Estimated by a model fitted to DFT

compound & functional & remark & work of separation [J/m²] \\
\hline
film of La(001) on TaN-ended Ta$_{2}$N(−12−11) & ML-predicted r2SCAN+rVV10 & this method has passed no lab check, and failed one on pairs that react & 2.59 \\
I4/mcm Mo$_{2}$B(211)/Fd-3m C(110) junction & ML-predicted r2SCAN+rVV10 & this method failed a lab check: work of separation & 5.22 \\
R-3c LaAlO$_{3}$(01-12)/I4$_{1}$/a CaZnF$_{4}$(001) junction & ML-predicted r2SCAN+rVV10 & - & 1.79 \\
Im-3m V(110)/I-42d AgGaSe$_{2}$(101) junction & ML-predicted r2SCAN+rVV10 & this method failed a lab check: work of separation & 2.53 \\
Fd-3m MgCu$_{2}$(111)/P-3m1 CaMg$_{2}$Bi$_{2}$(0001) junction & ML-predicted r2SCAN+rVV10 & this method failed a lab check: work of separation & 2 \\
F-43m NiMnSb(110) on Fm-3m Rb2PtCl6(110) & ML-predicted r2SCAN+rVV10 & this method failed a lab check: work of separation & 1.14 \\
Cmcm ZrTe5(010) on C2/m Y2Si2O7(110) & ML-predicted r2SCAN+rVV10 & this method failed a lab check: work of separation & 0.26 \\
P6$_{3}$/mcm Sc$_{5}$Ge$_{3}$(10-10)/Fd-3m MgAl$_{2}$O$_{4}$(110) junction & ML-predicted r2SCAN+rVV10 & this method failed a lab check: work of separation & 2.5 \\
Pm-3m TaIr$_{3}$(100)/Pnma PdGe(101) junction & ML-predicted r2SCAN+rVV10 & - & 3.98 \\
Cmcm Al$_{2}$TiO$_{5}$(010)/P3$_{2}$21 SiO$_{2}$(01-11) junction & ML-predicted r2SCAN+rVV10 & - & 1.72 \\
Pnma TiSi(110)/Pm-3m TiRe(110) junction & ML-predicted r2SCAN+rVV10 & - & 4.27 \\
Cmc2$_{1}$ WP$_{2}$(010)/Fm-3m LiI(100) junction & ML-predicted r2SCAN+rVV10 & this method failed a lab check: work of separation & 0.21 \\